- Fm3̄m PbSe (100) with a P2₁/m ZrS₃ (001) overlayer: ML-r2SCAN+rVV10 with HSE06 band edges ΔE_v (ZrS₃ relative to PbSe) -1.94 eV
- F4̄3m BeSe (110) with an I4̄2m Zr₃GeO₈ (101) overlayer: ML-r2SCAN+rVV10 with HSE06 band edges ΔE_v (Zr₃GeO₈ relative to BeSe) -2.80 eV
- Fm3̄m LiH (100) with a Fm3̄m NaCl (100) overlayer, coincidence cell 2: ML-r2SCAN+rVV10 with HSE06 band edges ΔE_v (NaCl relative to LiH) -2.68 eV
- P4/nmm LaOCl(001) on F-43m ScAuSn(100): ML-r2SCAN+rVV10 with HSE06 band edges ΔE_v (LaOCl relative to ScAuSn) -4.48 eV
- I4₁/amd In₂S₃ (001) with a R3̄m YOF (0001) overlayer: ML-r2SCAN+rVV10 with HSE06 band edges ΔE_v (YOF relative to In₂S₃) -1.38 eV
- Pm3̄m Ca₃SnO (110) with a Fm3̄m NaCl (110) overlayer: ML-r2SCAN+rVV10 with HSE06 band edges ΔE_v (NaCl relative to Ca₃SnO) -6.20 eV
- P6₃/mmc MoSe₂ (0001) with an I4₁/amd TiO₂ (112) overlayer, coincidence cell 2: ML-r2SCAN+rVV10 with HSE06 band edges ΔE_v (TiO₂ relative to MoSe₂) -3.11 eV
- R3m BaTiO₃ (112̄0) with a P3̄m1 CaMg₂As₂ (0001) overlayer: ML-r2SCAN+rVV10 with HSE06 band edges ΔE_v (CaMg₂As₂ relative to BaTiO₃) 3.38 eV
- I4̄2d CuGaSe₂ (110) with a Pnma LaGaO₃ (001) overlayer: ML-r2SCAN+rVV10 with HSE06 band edges ΔE_v (LaGaO₃ relative to CuGaSe₂) -3.04 eV
- P4̄m2 CdZnTe₂ (100) [zincblende (110)] with a Pnma GeS (100) overlayer: ML-r2SCAN+rVV10 with HSE06 band edges ΔE_v (GeS relative to CdZnTe₂) 0.25 eV
- Fm-3m GeTe(111) on R3m GeTe(11-20): ML-r2SCAN+rVV10 with HSE06 band edges ΔE_v (film relative to the substrate) 0.27 eV
- P3121 GaPO4(10-10) on Pbcn MgNb2O6(100): ML-r2SCAN+rVV10 with HSE06 band edges ΔE_v (GaPO₄ relative to MgNb₂O₆) -3.11 eV
- I4̄2d CuInS₂ (101) with a P4/nmm BaHBr (001) overlayer: ML-r2SCAN+rVV10 with HSE06 band edges ΔE_v (BaHBr relative to CuInS₂) -0.81 eV
- I4₁/a SrWO₄ (001) with a R3̄ CaPtF₆ (011̄2) overlayer: ML-r2SCAN+rVV10 with HSE06 band edges ΔE_v (CaPtF₆ relative to SrWO₄) -0.47 eV
- Fm3̄m BaS (100) with a Fm3̄m MgS (100) overlayer: ML-r2SCAN+rVV10 with HSE06 band edges ΔE_v (MgS relative to BaS) 0.00 eV
- P2₁/c Sr₂B₂O₅ (001) with an Aem2 Bi₂TeO₅ (100) overlayer: ML-r2SCAN+rVV10 with HSE06 band edges ΔE_v (Bi₂TeO₅ relative to Sr₂B₂O₅) 0.68 eV
- F4̄3m HoAuSn (110) with a Fm3̄m Rb₂Te (111) overlayer: ML-r2SCAN+rVV10 with HSE06 band edges (remark: 4f levels left out) ΔE_v (Rb₂Te relative to HoAuSn) -2.31 eV
- P4/nmm LaOF(100) on Fd-3m Si(110): ML-r2SCAN+rVV10 with HSE06 band edges ΔE_v (LaOF relative to Si) -3.47 eV
- P4̄m2 Ga₂AsP (001) [zincblende (100)] with a P6₃mc CdBr₂ (0001) [4H polytype] overlayer: ML-r2SCAN+rVV10 with HSE06 band edges ΔE_v (CdBr₂ relative to Ga₂AsP) -3.43 eV
- I-42d CuPN2(101) on Fm-3m LaN(100): ML-r2SCAN+rVV10 with HSE06 band edges ΔE_v (CuPN₂ relative to LaN) -1.00 eV
- R3c Ag₃AsSe₃ (112̄0) with a R3m InSe (0001) overlayer: ML-r2SCAN+rVV10 with HSE06 band edges ΔE_v (InSe relative to Ag₃AsSe₃) -1.03 eV
- C2/m Y₂Si₂O₇ (110) with a C2/c Nb₂O₅ (100) overlayer: ML-r2SCAN+rVV10 with HSE06 band edges ΔE_v (Nb₂O₅ relative to Y₂Si₂O₇) 0.08 eV
- Pbcn CaNb₂O₆ (100) with a Fm3̄m HfO₂ (110) overlayer: ML-r2SCAN+rVV10 with HSE06 band edges ΔE_v (HfO₂ relative to CaNb₂O₆) 0.97 eV
- Fm3̄m Cs₂TeBr₆ (100) with a Pna2₁ ZnGeN₂ (010) overlayer: ML-r2SCAN+rVV10 with HSE06 band edges ΔE_v (ZnGeN₂ relative to Cs₂TeBr₆) 0.37 eV